Learned estimates of DFT results for materials that may not exist

ML-r2SCAN+rVV10 predicts that glassy Ge52As15Te33 (remark: a learned potential made the glass) has a Young modulus of 37.3 GPa.